A fitted model's guesses for real and hypothetical materials (not simulated directly):

When SrHfO3(001) (Pnma) grown on RbHoSe2(10-14) (R-3m) is calculated with ML-r2SCAN+rVV10 with HSE06 band edges (remark: 4f levels left out), the E_v(SrHfO3) - E_v(RbHoSe2) is -2.5 eV. When the Mg_Na defect in NaSb [P21/c, No. 14] is calculated with ML-r2SCAN with HSE06 band edges (remark: further charges may be stable), the charge-state transition level (1+/0) referenced to the VBM is 1.0 eV. We ran ML-rev-vdW-DF2 on ScBi3Te6 [Immm, No. 71] and found that its formation energy per atom is -0.4 eV atom⁻¹. When amorphous Ga49Ge3S48 is calculated with ML-r2SCAN+rVV10 (remark: a learned potential made the glass), the formation energy relative to the pure elements is -0.6 eV atom⁻¹. We ran ML-r2SCAN+rVV10 with HSE06 band edges on Zn(0001) on BaO(001) (rock salt structure) and found that its n-type Schottky barrier is 1.2 eV. We ran ML-r2SCAN with HSE06's shift on amorphous (ZnO)0.615(WO3)0.219(SiO2)0.125(Al2O3)0.042 (remark: a learned potential made the glass; this method failed a lab check) and found that its estimated optical band gap (Tauc) is 4.1 eV. When Si0.6La0.4O1.8 in contact with Ge is calculated with ML-r2SCAN with hybrid band edges (remark: a learned potential made the glass; this method failed a lab check), the E_c(Si0.6La0.4O1.8) - E_c(Ge) is 3.7 eV. When the In0.9375Al0.0625As0.875Sb0.125–GaAsSb (Sb content 75%) heterointerface (substrate: InP(110)) is calculated with ML-HSE06 with spin–orbit coupling (remark: this method failed a lab check), the E_c(GaAs0.25Sb0.75) - E_c(In0.9375Al0.0625As0.875Sb0.125) is 0.6 eV.